Learned estimates of DFT results for possibly hypothetical materials (not simulated directly)

Within ML-r²SCAN+rVV10, CuZn (110) on a CaZrO₃ (001) substrate (remark: this method failed a lab check) is found to have a work of separation of 1.04 J/m².
GaGeSbO6 in P42nm was studied in ML-r²SCAN+U, where its energy of formation equals -1.89 eV/atom.
Al₃YN₄ in P6₃/mmc, hexagonal was studied in ML-DFT-HSE06, where its predicted band gap equals 2.70 eV.
Cu₂Cd₉Te₇Se₃ in Cm, monoclinic was studied in ML-r²SCAN and r²SCAN+rVV10, where its electronic permittivity equals 8.4.